Estimates for ideal, clean interfaces

cubic ScS (100)/rhombohedral GeTe (11$\bar{2}$0) stack by surrogate r2SCAN+rVV10 (remark: this method failed a lab check: work of separation) => interfacial work of separation 0.7 J/m2
rhombohedral LaCuO$_{3}$ (11$\bar{2}$0)/orthorhombic YSi (111) stack by surrogate r2SCAN+rVV10 => interfacial work of separation 4.7 J/m2
rock salt-structured VN (110)–Rh (111) interface by surrogate r2SCAN+rVV10 (remark: this method has passed no lab check, and failed one on pairs that react) => interfacial work of separation 4.1 J/m2
P-3m1 BaMg2Bi2(10-11) on F-43m ZnSe(110) by surrogate r2SCAN+rVV10 => interfacial work of separation 0.5 J/m2
tetragonal Sr$_{2}$TiO$_{4}$ (001)/tetragonal BaO$_{2}$ (001) stack by surrogate r2SCAN+rVV10 => interfacial work of separation 1.2 J/m2
TiSi$_{2}$ (010) [Cmcm]/cubic CoSi$_{2}$ (110) stack by surrogate r2SCAN+rVV10 => interfacial work of separation 3.4 J/m2
tetragonal CaGeN$_{2}$ (001)/cubic Mg$_{2}$Si (111) stack by surrogate r2SCAN+rVV10 => interfacial work of separation 1.5 J/m2
Fm-3m Rh(100) on I4/mcm Ba3TiS5(001) by surrogate r2SCAN+rVV10 (remark: this method failed a lab check: work of separation) => interfacial work of separation 1.6 J/m2
hexagonal ThIr$_{5}$ (10$\bar{1}$0)/cubic ScB$_{12}$ (110) stack by surrogate r2SCAN+rVV10 => interfacial work of separation 4.3 J/m2
hexagonal Mo$_{2}$GaC (10$\bar{1}$0)/orthorhombic PtO$_{2}$ (110) stack by surrogate r2SCAN+rVV10 (remark: this method failed a lab check: work of separation) => interfacial work of separation 2.7 J/m2
hexagonal ZrNi$_{3}$ (10$\bar{1}$0)/cubic Au (111) stack by surrogate r2SCAN+rVV10 => interfacial work of separation 3.3 J/m2
cubic Ba$_{3}$SnO (100)/cubic HfRu (111) stack by surrogate r2SCAN+rVV10 => interfacial work of separation 2.5 J/m2
rhombohedral B (01$\bar{1}$2)/cubic Ca$_{3}$BiN (100) stack by surrogate r2SCAN+rVV10 => interfacial work of separation 2.1 J/m2
tetragonal Pa (110)/tetragonal AlInAs$_{2}$ (112) [zincblende (110)] stack by surrogate r2SCAN+rVV10 (remark: this method failed a lab check: work of separation) => interfacial work of separation 2.1 J/m2
cubic TiTc (110)/orthorhombic Co$_{2}$Si (101) stack by surrogate r2SCAN+rVV10 => interfacial work of separation 5 J/m2
TaN (10$\bar{1}$0) [P$\bar{6}$2m]/orthorhombic HfSi$_{2}$ (010) stack by surrogate r2SCAN+rVV10 => interfacial work of separation 3.7 J/m2
cubic NbO (100)/rhombohedral Bi$_{2}$Se$_{3}$ (0001) stack by surrogate r2SCAN+rVV10 (remark: this method failed a lab check: work of separation) => interfacial work of separation 2.4 J/m2
I4/mmm KrF2(112) on P-3m1 Hf2N2S(01-11) by surrogate r2SCAN+rVV10 => interfacial work of separation 1.4 J/m2
cubic TiRe (100)/cubic Al (111) stack by surrogate r2SCAN+rVV10 => interfacial work of separation 4.9 J/m2
cubic Nb$_{3}$Pt (110)/cubic YPd$_{3}$ (100) stack by surrogate r2SCAN+rVV10 => interfacial work of separation 4.3 J/m2
C2/m Nb6C5(021) on P63/mmc Hf(0001) by surrogate r2SCAN+rVV10 => interfacial work of separation 4.7 J/m2
orthorhombic ZrSi$_{2}$ (010)/cubic GaSb (110) stack by surrogate r2SCAN+rVV10 (remark: this method failed a lab check: work of separation) => interfacial work of separation 1.9 J/m2
cubic LiZn (110)/cubic TaC (100) stack by surrogate r2SCAN+rVV10 => interfacial work of separation 1.7 J/m2
monoclinic TaON (100)/tetragonal CuBS$_{2}$ (101) stack by surrogate r2SCAN+rVV10 => interfacial work of separation 0.8 J/m2